BiTiO₄ (#2), neutral titanium vacancy, Ti-rich chemical potentials by ML-DFT-r2SCAN -> E_form 12.31 eV
Ta₆CoB₂ (#189) by ML-DFT-r2SCAN -> enthalpy of formation -0.39 eV/atom
Mg4Al3BiO10 (Pnma), Bi and Mg on each other's sites, charge: 0 by ML-DFT-r2SCAN -> E_f (close antisite pair) 2.25 eV
a-Al₀.₃₇Hf₀.₃₂Zr₀.₃₁O₁.₈₁₅ by ML-DFT-r2SCAN (remark: a learned potential made the glass) -> static dielectric constant 16.9
Tl(As₄O₆)(BF₄) (#216) by ML-DFT-r2SCAN -> high-frequency dielectric constant ε_∞ (r2SCAN) 2.71
V₆Fe₅Pt (#71) by ML-DFT-r2SCAN -> shear elastic modulus 83 GPa
amorphous SiO₂–HfO₂ dielectric stack incorporating a layer of Ac–Nb–O with cation fractions of 50% Ac and 50% Nb by ML-DFT-r2SCAN (remark: a learned potential made the glass; this method failed a lab check; the HfO2 is largely crystalline) -> shift in threshold voltage -0.388 V
ordered Mg₀.₇₅Cd₀.₂₅Sb (#4) by ML-DFT-HSE06 -> predicted band-gap energy 1.03 eV
Tb₂Ni₅C₃ (#127) by ML-DFT-r2SCAN -> incompressibility 172 GPa
Sr₃Ni₄Si₄ (#71) by ML-DFT-r2SCAN -> intraband plasma frequency 3.66 eV
Fe (Fm-3m), dilute Al solute by ML-DFT-r2SCAN -> enthalpy of dissolution of the solute from its elemental form -0.72 eV
(001) RbAgTe surface (#129) by ML-r2SCAN+rVV10 -> E_vac − E_VBM 2.27 eV
lanthanum scandate/CaTi₀.₂₅Zr₀.₇₅O₃ heterojunction, pseudomorphic on KTa₀.₇₅Sb₀.₂₅O₃(001) by an ML model of a dielectric-dependent hybrid + SOC (remark: this method failed a lab check) -> valence band lineup (LaScO₃ measured from CaZr₀.₇₅Ti₀.₂₅O₃) 0.36 eV
ZnAg₂F (#119) by ML-DFT-r2SCAN -> electron-phonon resistivity at 300 K 12.5 μΩ·cm
Al₀.₈₇₅In₀.₁₂₅Sb/Al₀.₀₆₂₅In₀.₉₃₇₅As heterojunction, pseudomorphic on GaSb(001) by ML-HSE06 + SOC (remark: this method failed a lab check) -> valence band lineup (In₀.₁₂₅Al₀.₈₇₅Sb measured from In₀.₉₃₇₅Al₀.₀₆₂₅As) 0.32 eV
Y₃Ga₂Zn₇ (#65) by ML-DFT-r2SCAN -> shear elastic modulus 47.0 GPa
Ga₀.₅₆₂₅Al₀.₄₃₇₅As/aluminum arsenide heterojunction, pseudomorphic on InP(001) by ML-HSE06 + SOC (remark: this method failed a lab check) -> conduction band lineup (AlAs measured from Al₀.₄₃₇₅Ga₀.₅₆₂₅As) -0.05 eV
titanium in platinum at 600 K by ML-DFT-r2SCAN -> free energy change per solute atom on segregation from the bulk to grain boundaries 0.02 eV
monolayer MoTe2 on NbN(100) by ML-r2SCAN+rVV10 -> unrelaxed work of separation W_sep 1.15 J/m²
a-Ta₀.₇₆Li₀.₂₄O₂.₀₂ by ML-r2SCAN+rVV10 (remark: a learned potential made the glass) -> formation energy E_f -2.95 eV/atom
F-43m TiPtGe(110) on Ibam SiS2(100) by ML-r2SCAN+rVV10 with HSE06 band edges -> valence band lineup (TiPtGe measured from SiS₂) 2.22 eV
Nd₂CoPtO₆ (#14) by ML-PBEsol+U -> static k value 17.7
largely disordered AlSr on amorphous ZrO2 with 2 O/nm² between them by ML-DFT-r2SCAN (remark: a learned potential made the glass; this method failed a lab check) -> Φ_m,eff 3.50 eV
Zn2BeTe3 (P2/m) by ML-r2SCAN and r2SCAN+rVV10 -> clamped-ion dielectric permittivity ε(∞) 7.36